Surrogate-model predictions

At the surrogate r²SCAN+rVV10 level, K(110) on Ta3N5(011) (pseudobrookite structure) (remark: this method failed its lab check) shows a work of separation of 1.22 J/m².
At the surrogate r²SCAN+rVV10 level, YNi2(111) on a Mg2Si(111) substrate (remark: this method failed a lab check: work of separation) shows a work of separation of 2.64 J/m².
At the surrogate r²SCAN+rVV10 level, the Ce(001)–TiSi2(010) (C54 structure) interface (remark: this method has passed no lab check, and failed one on pairs that react) shows a work of separation of 2.82 J/m².
At the surrogate r²SCAN+rVV10 level, Fd-3m YPt2(100) on P-421c Pd4S(001) shows a work of separation of 3.97 J/m².